Task: estimate the ML-HSE result for amorphous La0.53Si0.47O1.735 (remark: a learned potential made the glass).
Answer: estimated gap with tail states 5.66 eV

Task: estimate the ML-r²SCAN result for amorphous As0.2Sb0.28Se0.49S0.03 (remark: a learned potential made the glass).
Answer: static relative permittivity 21.6